Task: estimate the ML-HSE result for DyLaGe2 [Pnma] (remark: 4f levels left out).
Answer: estimated band gap 0.00 eV

Task: estimate the ML-r2SCAN with HSE06 band edges result for the La_Sr defect in Sr3HgSb2O9 [P6_3/mmc] (in the growth limit that most favours this defect) (remark: further charges may be stable).
Answer: formation energy with Fermi level in mid gap -0.15 eV

Q: What does ML-r²SCAN give for NbCuZnAl [Pmmm]?
A: The shear modulus is 83 GPa.

Q: What does ML-r2SCAN, quasi-harmonic to first order give for BaW4N6 [Pmm2]?
A: The mean linear thermal expansion at 300 K by r2SCAN is 4.4 10⁻⁶/K.